Machine-learning estimates, not calculations

| Crystal | Method | Remark | Work of separation [J/m²] |
|---|---|---|---|
| body-centered cubic Na(111) grown on quartz-type AlAsO4(0001) | ML-estimated r2SCAN+rVV10 | this method failed a lab check: work of separation | 1.92 |
| F-43m GaP(100) on P4/nmm NdSF(001) | ML-estimated r2SCAN+rVV10 | - | 1.02 |
| hexagonal Ru(10-10) grown on monoclinic MoO2(10-1) | ML-estimated r2SCAN+rVV10 | - | 2.38 |
| tetragonal Hf2Ge(101) grown on hexagonal NiSb(10-10) | ML-estimated r2SCAN+rVV10 | - | 2.55 |
| cubic Laves phase MgCu2(111) grown on AlB2-type ThNi2(10-11) | ML-estimated r2SCAN+rVV10 | - | 2.87 |
| trigonal Ni2In3(10-10) grown on orthorhombic PtSi(011) | ML-estimated r2SCAN+rVV10 | - | 2.48 |
| cubic ZrRu(100) grown on orthorhombic Ca2Si(100) | ML-estimated r2SCAN+rVV10 | this method failed a lab check: work of separation | 2.53 |
| tetragonal HgCdTe2(100) [zincblende (110)] grown on cubic CsH(100) | ML-estimated r2SCAN+rVV10 | - | 0.25 |